Machine-learning estimates, not calculations

{"formula": "Sr(001) on B-ended ReB2(0001) (rhenium diboride structure)", "xc": "estimated r2SCAN+rVV10", "remark": "this method has passed no lab check, and failed one on pairs that react", "work of separation [J/m²]": 2.2}
{"formula": "I4/mcm CuAl2(101) on Pmmn Ag3Sn(001)", "xc": "estimated r2SCAN+rVV10", "work of separation [J/m²]": 1.91}
{"formula": "cubic ZnS(110) with a tetragonal NiSi3P4(101) overlayer", "xc": "estimated r2SCAN+rVV10", "work of separation [J/m²]": 1.15}
{"formula": "cubic Rb3AuO(100) with a PbFCl-type LaSF(001) overlayer", "xc": "estimated r2SCAN+rVV10", "work of separation [J/m²]": 0.54}
{"formula": "β-Ta2N(0001) with a tetragonal CuAu(110) overlayer", "xc": "estimated r2SCAN+rVV10", "work of separation [J/m²]": 4.45}
{"formula": "rhombohedral Al6Ge5(10-11) with a tetragonal MnIr(112) overlayer", "xc": "estimated r2SCAN+rVV10", "remark": "this method failed a lab check: work of separation", "work of separation [J/m²]": 3.26}
{"formula": "cubic SrF2(111) with a bcc W(110) overlayer", "xc": "estimated r2SCAN+rVV10", "remark": "this method failed a lab check: work of separation", "work of separation [J/m²]": 0.58}
{"formula": "C15 HfMo2(100) with a tetragonal Zr3Si(100) overlayer", "xc": "estimated r2SCAN+rVV10", "work of separation [J/m²]": 4.54}
{"formula": "AlB2-type YSi2(10-10) with a tetragonal TiAl(001) overlayer", "xc": "estimated r2SCAN+rVV10", "work of separation [J/m²]": 4.78}
{"formula": "Au(111) on TaB(101) (CrB structure)", "xc": "estimated r2SCAN+rVV10", "remark": "this method has passed no lab check, and failed one on pairs that react", "work of separation [J/m²]": 2.88}
{"formula": "Al(111) on WC-terminated W2C(110)", "xc": "estimated r2SCAN+rVV10", "remark": "this method has passed no lab check, and failed one on pairs that react", "work of separation [J/m²]": 3.42}
{"formula": "cubic LiCl(100) with a hexagonal V2AlC(0001) overlayer", "xc": "estimated r2SCAN+rVV10", "remark": "this method failed a lab check: work of separation", "work of separation [J/m²]": 0.57}